Ta0.49Si0.23Hf0.21Ca0.07O2.17 glass
functional: ML-r²SCAN with HSE06's shift
remark: a learned potential made the glass; this method failed a lab check
predicted optical band gap E_g from the Tauc plot: 4.97 eV

amorphous W49Fe25Hf17Zr9 oxide
functional: ML-r²SCAN with HSE06's shift
remark: a learned potential made the glass; this method failed a lab check
predicted optical band gap E_g from the Tauc plot: 4.10 eV

Si0.88La0.12O1.94 glass
functional: ML-r²SCAN with HSE06's shift
remark: a learned potential made the glass; this method failed a lab check
predicted optical band gap E_g from the Tauc plot: 6.65 eV

La0.91Sr0.09O1.45 glass
functional: ML-r²SCAN with HSE06's shift
remark: a learned potential made the glass; this method failed a lab check
predicted optical band gap E_g from the Tauc plot: 4.78 eV

Zr0.71Ba0.29O1.71 glass
functional: ML-r²SCAN with HSE06's shift
remark: a learned potential made the glass; this method failed a lab check
predicted optical band gap E_g from the Tauc plot: 5.24 eV

titanium lanthanum oxynitride glass (La/(Ti+La) = 0.23, N/(N+O) = 0.2)
functional: ML-r²SCAN with HSE06's shift
remark: a learned potential made the glass; this method failed a lab check
predicted optical band gap E_g from the Tauc plot: 3.47 eV

amorphous Sn71Ga22Zn7 oxide
functional: ML-r²SCAN with HSE06's shift
remark: a learned potential made the glass; this method failed a lab check
predicted optical band gap E_g from the Tauc plot: 2.31 eV

amorphous Al76Ba24 oxide
functional: ML-r²SCAN with HSE06's shift
remark: a learned potential made the glass; this method failed a lab check
predicted optical band gap E_g from the Tauc plot: 5.50 eV

Hf0.65Ti0.29Si0.06O2 glass
functional: ML-r²SCAN with HSE06's shift
remark: a learned potential made the glass; this method failed a lab check
predicted optical band gap E_g from the Tauc plot: 4.31 eV

Si0.74Zn0.26O1.74 glass
functional: ML-r²SCAN with HSE06's shift
remark: a learned potential made the glass; this method failed a lab check
predicted optical band gap E_g from the Tauc plot: 4.90 eV

lanthanum silicon hafnium oxynitride glass (Si/(La+Si+Hf) = 0.21, Hf/(La+Si+Hf) = 0.1, N/(N+O) = 0.05)
functional: ML-r²SCAN with HSE06's shift
remark: a learned potential made the glass; this method failed a lab check
predicted optical band gap E_g from the Tauc plot: 4.62 eV

Te0.48Si0.44S0.08 glass
functional: ML-r²SCAN with HSE06's shift
remark: a learned potential made the glass; this method failed a lab check
predicted optical band gap E_g from the Tauc plot: 1.29 eV

Ge0.37W0.36S0.27 glass
functional: ML-r²SCAN with HSE06's shift
remark: a learned potential made the glass; this method failed a lab check
predicted optical band gap E_g from the Tauc plot: 1.85 eV

amorphous Hf85Si15 oxynitride with 45% N
functional: ML-r²SCAN with HSE06's shift
remark: a learned potential made the glass; this method failed a lab check
predicted optical band gap E_g from the Tauc plot: 3.50 eV

silicon lanthanum oxynitride glass (La/(Si+La) = 0.16, N/(N+O) = 0.16)
functional: ML-r²SCAN with HSE06's shift
remark: a learned potential made the glass; this method failed a lab check
predicted optical band gap E_g from the Tauc plot: 5.66 eV

Si0.48Al0.3Hf0.16Sc0.06O1.82 glass
functional: ML-r²SCAN with HSE06's shift
remark: a learned potential made the glass; this method failed a lab check
predicted optical band gap E_g from the Tauc plot: 6.15 eV

amorphous Si25.5Bi9.4O65.1
functional: ML-r²SCAN with HSE06's shift
remark: a learned potential made the glass; this method failed a lab check
predicted optical band gap E_g from the Tauc plot: 4.64 eV

Sn0.57Te0.43 glass
functional: ML-r²SCAN with HSE06's shift
remark: a learned potential made the glass; this method failed a lab check
predicted optical band gap E_g from the Tauc plot: 0.27 eV

Se0.61As0.25Ge0.14 glass
functional: ML-r²SCAN with HSE06's shift
remark: a learned potential made the glass; this method failed a lab check
predicted optical band gap E_g from the Tauc plot: 1.67 eV

amorphous Ge57As12S31
functional: ML-r²SCAN with HSE06's shift
remark: a learned potential made the glass; this method failed a lab check
predicted optical band gap E_g from the Tauc plot: 0.56 eV

lanthanum zirconium hafnium oxynitride glass (Zr/(La+Zr+Hf) = 0.36, Hf/(La+Zr+Hf) = 0.28, N/(N+O) = 0.42)
functional: ML-r²SCAN with HSE06's shift
remark: a learned potential made the glass; this method failed a lab check
predicted optical band gap E_g from the Tauc plot: 3.21 eV

Nb0.76Te0.24O2.38 glass
functional: ML-r²SCAN with HSE06's shift
remark: a learned potential made the glass; this method failed a lab check
predicted optical band gap E_g from the Tauc plot: 3.87 eV

La0.94Hf0.06O1.53 glass
functional: ML-r²SCAN with HSE06's shift
remark: a learned potential made the glass; this method failed a lab check
predicted optical band gap E_g from the Tauc plot: 4.91 eV

Hf0.34Al0.33Lu0.33O1.67 glass
functional: ML-r²SCAN with HSE06's shift
remark: a learned potential made the glass; this method failed a lab check
predicted optical band gap E_g from the Tauc plot: 5.64 eV